formula; space group; case; theory; remark; result
Sc3SbTe6; R-3m, No. 166; neutral Te-site vacancy (VTe), Te-rich; ML-r2SCAN+rVV10; -; E_form 2.19 eV
magnesium cyanamide (MgCN2); I-42d, No. 122; -; ML-r²SCAN; -; total (electronic + ionic) dielectric constant 5.63
Mg5Si2Sn4S2O15; P-1, No. 2; -; ML-r2SCAN+rVV10, without spin-orbit coupling, over all directions; -; electron band mass 0.51 m_e
tantalum nitride (10-10) [P-62m]/Rb2Se3(110) junction; -; -; ML-r2SCAN+rVV10; this method failed a lab check; separation work 1.97 J m⁻²
non-crystalline TaYMgSiOx (Ta:Y:Mg:Si = 35:26:20:19); -; -; an ML model of a learned potential; -; ρ_mass 5.49 g/cm3
titanium aluminide (101) on a calcium tungstate (001) substrate; -; -; ML-r2SCAN+rVV10 with HSE06 band edges; -; Schottky barrier Φn 0.98 eV
non-crystalline ScSiAlOx (Sc:Si:Al = 60:28:12); -; -; ML-r²SCAN; a learned potential made the glass; formation energy -3.37 eV atom⁻¹
InGaP (In content 81.25%)–gallium arsenide heterointerface, strained to InP (001); -; -; ML-HSE06+SOC; this method failed a lab check; VBM of In0.8125Ga0.1875P relative to GaAs -0.54 eV